Estimated by a model fitted to DFT

hexagonal Zr5Si3(10-10)/tetragonal Ga2AsP(100) [zincblende (110)]
functional: ML-estimated r2SCAN+rVV10
remark: this method failed a lab check: work of separation
separation work: 2.6 J m-2

orthorhombic Pt2Ge3(201)/cubic YN(100)
functional: ML-estimated r2SCAN+rVV10
remark: this method failed a lab check: work of separation
separation work: 1.64 J m-2

trigonal SiTe2(0001)/trigonal AgScSe2(10-10)
functional: ML-estimated r2SCAN+rVV10
remark: this method failed a lab check: work of separation
separation work: 0.3 J m-2

tetragonal MnPd(110)/orthorhombic TiGe2(010)
functional: ML-estimated r2SCAN+rVV10
separation work: 2.63 J m-2

cubic PaIr3(100)/cubic SmRh(100)
functional: ML-estimated r2SCAN+rVV10
separation work: 4.95 J m-2

cubic TaN(100)/tetragonal TaNi2(110)
functional: ML-estimated r2SCAN+rVV10
separation work: 3.17 J m-2

cubic TiCoSb(110)/hexagonal BN(0001)
functional: ML-estimated r2SCAN+rVV10
separation work: 0.35 J m-2

P63mc Ru7B3(0001) on C2/m In2Ge2O7(010)
functional: ML-estimated r2SCAN+rVV10
remark: this method failed a lab check: work of separation
separation work: 2.52 J m-2

monoclinic Ca3WO6(001)/cubic LiAlGe(110)
functional: ML-estimated r2SCAN+rVV10
separation work: 1.11 J m-2

Hf(0001) on a SiC(11−20) (4H structure) substrate
functional: ML-estimated r2SCAN+rVV10
remark: this method failed its lab check
ideal work of separation (W_sep): 4.31 J m-2

tetragonal KInTe2(110)/tetragonal KN3(112)
functional: ML-estimated r2SCAN+rVV10
separation work: 0.34 J m-2

cubic LaNi2(111)/hexagonal TiB2(0001)
functional: ML-estimated r2SCAN+rVV10
separation work: 4.47 J m-2

cubic Si(110)/orthorhombic GdGaO3(001)
functional: ML-estimated r2SCAN+rVV10
separation work: 2.04 J m-2

tetragonal PbTiO3(100)/tetragonal ZrGeO4(112)
functional: ML-estimated r2SCAN+rVV10
separation work: 1.12 J m-2

hexagonal YCuO2(11-20)/orthorhombic Sr3As4(110)
functional: ML-estimated r2SCAN+rVV10
separation work: 1.3 J m-2

Pb(001) on a CaF2(111) (fluorite structure) substrate
functional: ML-estimated r2SCAN+rVV10
remark: this method failed a lab check: a work of adhesion's change between two substrates
ideal work of separation (W_sep): 0.27 J m-2

P6/mmm ZrB2(0001) on P63/mmc Zr(0001)
functional: ML-estimated r2SCAN+rVV10
separation work: 8.02 J m-2

cubic Cu(100)/monoclinic Ta6S(100)
functional: ML-estimated r2SCAN+rVV10
separation work: 3.25 J m-2

cubic NbIr3(111)/tetragonal MoO2(100)
functional: ML-estimated r2SCAN+rVV10
separation work: 2.44 J m-2

tetragonal Bi2MgO6(100)/tetragonal BaS3(001)
functional: ML-estimated r2SCAN+rVV10
separation work: 1.6 J m-2

Nb(110) on a RuO2(110) (rutile structure) substrate
functional: ML-estimated r2SCAN+rVV10
remark: this method has passed no lab check, and failed one on pairs that react
ideal work of separation (W_sep): 4.5 J m-2

tetragonal Nb5Se4(100)/cubic LaSn3(110)
functional: ML-estimated r2SCAN+rVV10
separation work: 0.93 J m-2

Im-3m Nb(110) on R-3m RbLuSe2(10-14)
functional: ML-estimated r2SCAN+rVV10
remark: this method failed a lab check: work of separation
separation work: 1.05 J m-2

Fd-3m Pd13Te3(100) on Im-3m Mo(100)
functional: ML-estimated r2SCAN+rVV10
separation work: 4.99 J m-2

Fm-3m Au(111) on I-42d MgGeP2(101)
functional: ML-estimated r2SCAN+rVV10
remark: this method failed a lab check: work of separation
separation work: 1.55 J m-2

P4/mbm Hf3Ge2(110) on Pnma Ni2Si(001)
functional: ML-estimated r2SCAN+rVV10
separation work: 4.72 J m-2

HfO2(001) (Pbca)/tetragonal K2PdCl4(001)
functional: ML-estimated r2SCAN+rVV10
separation work: 0.29 J m-2

tetragonal SrNb4O6(001)/cubic YZn(100)
functional: ML-estimated r2SCAN+rVV10
separation work: 1.91 J m-2

Fd-3m SrPd2(100) on Cmcm BaZnOS(010)
functional: ML-estimated r2SCAN+rVV10
remark: this method failed a lab check: work of separation
separation work: 1.1 J m-2

cubic ZrO2(111)/rhombohedral Bi2Te2Se(0001)
functional: ML-estimated r2SCAN+rVV10
separation work: 0.33 J m-2

orthorhombic TiGe2(111)/cubic Co(110)
functional: ML-estimated r2SCAN+rVV10
separation work: 3.63 J m-2

Pnma ZrPtGe(100) on I4/mmm TiH2(101)
functional: ML-estimated r2SCAN+rVV10
separation work: 2.44 J m-2